Surrogate-model predictions

PdHg(101) deposited on RbN3(100) / estimated r2SCAN+rVV10 (remark: this method failed a lab check: work of separation) / work of separation W_sep 0.44 J/m^2